crystal  symmetry  theory  estimated bandgap [eV]
trigonal Si₄(SO₆)(SO₃)  P3̄  ML-r2SCAN+U+rVV10  4.1
Sc6MoPd2  P-62m  ML-r2SCAN  0.0
MnPd6Sb  P4/mmm  ML-r2SCAN  0.0
Ti5Al6Zn4Ga15  P6/mmm  ML-r2SCAN  0.0
Yb2Co3Ge5  P63/m  ML-r2SCAN  0.0
cubic Mn₃In intermetallic  Pm3̄n  ML-optB86b-vdW  0.0
cubic CaMo₄Cu intermetallic  F4̄3m  ML-r2SCAN  0.0
B3Ir2O9  R-3c  ML-r2SCAN+rVV10  0.0
monoclinic KYSiSe₄  P2₁  ML-r2SCAN+rVV10  2.6
Gd15MnO16(O2)8  Cm  ML-r2SCAN  1.8
trigonal Ga₃₆AsN₃₅  P3m1  ML-r2SCAN  1.7
cubic Zr₄Co₂In intermetallic  Fd3̄m  ML-r2SCAN  0.0
tetragonal lithium tungsten nitride (Li₃W₂N₅)  I4₁  ML-r2SCAN  2.2
Bi6MgTa3O18  P1  ML-r2SCAN  0.1
orthorhombic LiSi₆Ni₆Ge₂Te₈Pt₂  Cmmm  ML-r2SCANh  0.0
monoclinic tin scandium sulfide (Sn₅ScS₄)  C2/m  ML-r2SCAN  0.0